| compound | symmetry | case | theory | remark | result |
|---|---|---|---|---|---|
| Sn2WO6 | P42/mnm | - | ML-r²SCAN+U | - | shear modulus 91 GPa |
| Pd host with Br solute at T = 550 K | - | - | ML-r2SCAN | - | free energy of segregation to grain boundaries -0.78 eV |
| amorphous Si74Al19Ca7 oxynitride with 45% N | - | - | ML-r2SCAN | a learned potential made the glass | static dielectric constant 7.46 |
| barium platinum tin germanide BaPtSn2Ge | I4mm | neutral vacancy on the barium sublattice (VBa), μ_Ba at the Ba-rich limit | ML-r2SCAN | - | formation energy 3.65 eV |
| strontium gallium oxide Sr5Ga6O14 | P21/c | lanthanum at the strontium position (LaSr) | an ML model of the study of a defect (r²SCAN, against HSE06's band edges) | further charges may be stable | defect's formation energy in mid-gap, under the growth that favours it -0.90 eV |
| intermetallic Zr2Nb5WFe11 | P-6m2 | - | ML-r2SCAN | - | predicted band gap 0.00 eV |
| In0.875Ga0.125As/In0.9375Al0.0625As0.8125Sb0.1875 on InP(001) | - | - | ML-HSE06 with spin–orbit coupling | this method failed a lab check | hole barrier from the first layer into the second -0.25 eV |
| P63/mmc Ti2InN(0001) on P21212 Pd7Se4(100) | - | - | ML-r²SCAN+rVV10 | this method failed a lab check | work of separation 4.35 J/m² |
| intermetallic ScZrZn | I4mm | - | ML-r2SCAN | - | shear modulus 44.7 GPa |
| nickel vanadium oxide NiVO3 | P-1 | - | ML-r²SCAN+U and HSE06 | - | static dielectric constant 17.0 |
| C14H10F2As2O | P-1 | - | ML-r²SCAN+rVV10 | - | electron effective mass 4.9 m_e |
| interface between Fe (110) and OsO2 (101) | - | - | ML-r²SCAN+rVV10 | this method failed a lab check | work of separation 3.57 J/m² |